compound & symmetry & theory & remark & DD-r2SCANH minimum direct gap minus fundamental gap [eV] \\
\hline
tetragonal Al$_2$MoO$_6$ & P4$_2$/mnm & ML-DD-r2SCANH with spin-orbit coupling & - & 0.00 \\
monoclinic Cd$_2$In$_2$Te$_5$ & P2$_1$ & ML-DD-r2SCANH with spin-orbit coupling & - & 0.00 \\
orthorhombic ZnGeSiO$_5$ & Pnnm & ML-DD-r2SCANH with spin-orbit coupling & - & 0.01 \\
monoclinic Zn$_2$HgSe$_3$ & Cc & ML-DD-r2SCANH with spin-orbit coupling & - & 0.00 \\
trigonal Cs$_2$TiCr$_3$O$_{12}$ & P321 & ML-DD-r2SCANH with spin-orbit coupling & - & 0.00 \\
monoclinic SnIr$_2$S$_5$ & P2/m & ML-DD-r2SCANH with spin-orbit coupling & - & 0.13 \\
LiInGeSe4 & I-4 & ML-DD-r2SCANH with spin-orbit coupling & - & 0.03 \\
Sr7CaZn2Ge2O14 & P-3 & ML-DD-r2SCANH with spin-orbit coupling & - & 0.02 \\
triclinic Ga$_3$YO$_6$ & P$\bar{1}$ & ML-DD-r2SCANH with spin-orbit coupling & - & 0.02 \\
KNaPdO2 & Immm & ML-DD-r2SCANH with spin-orbit coupling & - & 0.47 \\
hexagonal TlNpO$_2$(CO$_3$) & P6$_3$/mmc & ML-DD-r2SCANH with spin-orbit coupling & - & 0.06 \\
tetragonal Sm$_9$Zr$_2$Al$_2$Cu$_5$Ge$_3$S$_{29}$ & I$\bar{4}$m2 & ML-DD-r2SCANH with spin-orbit coupling & 4f levels left out & 0.01 \\
K2SeO4 & Pnma & ML-DD-r2SCANH with spin-orbit coupling & - & 0.02 \\
orthorhombic SrCu$_2$TiS$_4$ & I222 & ML-DD-r2SCANH with spin-orbit coupling & - & 0.01 \\
monoclinic Rb$_4$BeO$_3$ & Cc & ML-DD-r2SCANH with spin-orbit coupling & - & 0.05 \\
triclinic Al$_2$TaO$_5$ & P$\bar{1}$ & ML-DD-r2SCANH with spin-orbit coupling & - & 0.08 \\
tetragonal Be$_2$GeSnAs$_4$ & I$\bar{4}$ & ML-DD-r2SCANH with spin-orbit coupling & - & 0.40 \\
triclinic BaSrMg$_2$Mn$_2$O$_6$ & P1 & ML-DD-r2SCANH with spin-orbit coupling & - & 0.06 \\
InIrSe3 & C2/m & ML-DD-r2SCANH with spin-orbit coupling & - & 0.25 \\
trigonal CsHgTaCl$_6$ & P312 & ML-DD-r2SCANH with spin-orbit coupling & - & 0.01 \\
monoclinic K$_2$AlIO$_6$ & P2$_1$/c & ML-DD-r2SCANH with spin-orbit coupling & - & 0.01 \\
cubic Pr$_4$Bi$_6$S$_{15}$ & P$\bar{4}$3n & ML-DD-r2SCANH with spin-orbit coupling & 4f levels left out & 0.03 \\
orthorhombic Zn$_2$GeS$_4$ & Pnnm & ML-DD-r2SCANH with spin-orbit coupling & - & 0.00 \\
orthorhombic Ag$_2$HgSiSe$_3$S & Pmn2$_1$ & ML-DD-r2SCANH with spin-orbit coupling & - & 0.01 \\
monoclinic BaAuInGaO$_4$ & P2$_1$/m & ML-DD-r2SCANH with spin-orbit coupling & - & 0.24 \\
monoclinic Li$_3$U$_3$AuO$_{11}$ & C2 & ML-DD-r2SCANH with spin-orbit coupling & - & 0.02 \\
orthorhombic Mg$_5$ZnN$_4$ & Pmmn & ML-DD-r2SCANH with spin-orbit coupling & - & 0.01 \\
orthorhombic K$_4$Rb$_2$RaCdTeP$_{10}$ & P2$_1$2$_1$2$_1$ & ML-DD-r2SCANH with spin-orbit coupling & - & 0.03 \\
monoclinic Ta$_5$V$_7$O$_{30}$ & P2 & ML-DD-r2SCANH with spin-orbit coupling & - & 0.02 \\
trigonal SrCdSe & P312 & ML-DD-r2SCANH with spin-orbit coupling & - & 0.14 \\
triclinic Li$_{10}$AlIn$_2$Ag$_5$Te$_{12}$ & P$\bar{1}$ & ML-DD-r2SCANH with spin-orbit coupling & - & 0.00 \\